Within ML-r2SCAN+rVV10, the (113) surface of RaAg2BiSb (P4/nmm) is found to have an E_vac − EF of 3.8 eV.
AlCd₂Mg₅Se₈Tl (P2₁/m, No. 11) was studied in ML-DFT (r2SCAN), where its bulk modulus K equals 36 GPa.
Within ML-r2SCAN+rVV10, the monoclinic ZrSe₃(001)/cubic Si(100) interface (remark: this method failed a lab check) is found to have a work of separation W_sep of 1.0 J m⁻².
Within ML-r2SCAN+rVV10, the Pt₃Sn(111)–Ta-terminated ε-Fe2N-structured Ta₂N(0001) interface (remark: this method failed a lab check) is found to have a work of separation W_sep of 5.1 J m⁻².